Estimated by a model fitted to DFT

Fm-3m NiSi2(111) on Ibam SiSe2(110) | ML-predicted r2SCAN+rVV10 (remark: this method failed a lab check: work of separation) | work of separation 0.3 J/m²
Pd$_{4}$Se(001)/LaTe(100) interface | ML-predicted r2SCAN+rVV10 | work of separation 2.6 J/m²
ZnGa$_{2}$O$_{4}$(100)/YCuO$_{2}$(11$\bar{2}$2) interface | ML-predicted r2SCAN+rVV10 | work of separation 2.2 J/m²
P63/mmc Nb4AlC3(0001) on Fm-3m Co2MnSi(111) | ML-predicted r2SCAN+rVV10 | work of separation 4.8 J/m²
Pm-3m ScAl3(111) on Pm-3m BaMoO3(100) | ML-predicted r2SCAN+rVV10 | work of separation 2.2 J/m²
Fd-3m YPt2(110) on I4/m Zr5Te4(100) | ML-predicted r2SCAN+rVV10 | work of separation 1.4 J/m²
CaMg$_{2}$N$_{2}$(10$\bar{1}$1)/Ba$_{2}$ZrS$_{4}$(001) interface | ML-predicted r2SCAN+rVV10 | work of separation 0.6 J/m²
PrMg(100)/IrP$_{3}$(100) interface | ML-predicted r2SCAN+rVV10 (remark: this method failed a lab check: work of separation) | work of separation 3.4 J/m²
MoSi$_{2}$(101)/ThOTe(001) interface | ML-predicted r2SCAN+rVV10 (remark: this method failed a lab check: work of separation) | work of separation 0.8 J/m²
NbPd$_{3}$(001)/WSe$_{2}$(0001) interface | ML-predicted r2SCAN+rVV10 (remark: this method failed a lab check: work of separation) | work of separation 1.3 J/m²
Th(111)/hexagonal GaN(10$\bar{1}$0) interface | ML-predicted r2SCAN+rVV10 (remark: this method failed a lab check: work of separation) | work of separation 2.8 J/m²
Zr(10$\bar{1}$1)/Ta$_{5}$Si$_{3}$(101) interface | ML-predicted r2SCAN+rVV10 | work of separation 4.3 J/m²
I4/mmm In(001) on P-3m1 HfS2(0001) | ML-predicted r2SCAN+rVV10 (remark: this method failed a lab check: work of separation) | work of separation 0.5 J/m²
Sn(100)/Zr$_{2}$Si(101) interface | ML-predicted r2SCAN+rVV10 | work of separation 2.5 J/m²
interface between Sc(0001) and cubic perovskite-type SrMoO$_{3}$(110) | ML-predicted r2SCAN+rVV10 (remark: this method has passed no lab check, and failed one on pairs that react) | work of separation 3.3 J/m²
interface between Au(001) and M′-fergusonite-type YTaO$_{4}$($\bar{1}$11) | ML-predicted r2SCAN+rVV10 (remark: this method failed a lab check: a work of adhesion's change between two substrates) | work of separation 0.7 J/m²
C2/m CuAl(001) on R-3m Sb(0001) | ML-predicted r2SCAN+rVV10 | work of separation 1.2 J/m²
Au(100)/BaCu$_{2}$Se$_{2}$(100) interface | ML-predicted r2SCAN+rVV10 (remark: this method failed a lab check: work of separation) | work of separation 1.7 J/m²
P4/mmm NbRu(101) on F-43m ScAuSn(100) | ML-predicted r2SCAN+rVV10 (remark: this method failed a lab check: work of separation) | work of separation 2.9 J/m²
Im-3m Mo(110) on F-43m ZrCoBi(110) | ML-predicted r2SCAN+rVV10 (remark: this method failed a lab check: work of separation) | work of separation 3.9 J/m²
rock-salt NbN(100)/LaSeF(10$\bar{1}$2) interface | ML-predicted r2SCAN+rVV10 (remark: this method failed a lab check: work of separation) | work of separation 1.1 J/m²
TiTc(110)/Ca(110) interface | ML-predicted r2SCAN+rVV10 | work of separation 2 J/m²
interface between Co(0001) and β-NaFeO2-type LiGaO$_{2}$(100) | ML-predicted r2SCAN+rVV10 (remark: this method failed a lab check: a work of adhesion's change between two substrates) | work of separation 1.8 J/m²
BaPd(111)/Au(111) interface | ML-predicted r2SCAN+rVV10 | work of separation 1.9 J/m²